These notes report only estimates from a machine-learned model of what the named methods would give, not calculations or measurements. Some random noise has been added.

The binding energy (positive = bound) for neutral defects obtained with estimated DFT-HSE06 for the rhenium–boron complex (Re_Ge–B_i) in diamond-cubic Ge (Fd-3m) is 2.4 eV.
Modelling the complex formed by substitutional La on the Si site and substitutional Li on the Si site in zinc-blende SiGe (an ordered alloy) with estimated DFT-HSE06, one finds that the binding energy (positive if they attract) (between neutral defects) is 1.84 eV.
For the E_b for neutral defects (isolated defects minus complex) of Be_Si–Be_Si in silicon-I, estimated DFT-HSE06 yields 1.04 eV.
Using estimated DFT-HSE06, we find that the E$_{bind}$ (positive means attraction) for neutral defects for an Au–Ag defect pair (Au$_{\mathrm{Ge}}$–Ag$_{\mathrm{i}}$) in zinc-blende SiGe (alloy in an ordered configuration) is about 1.1 eV.
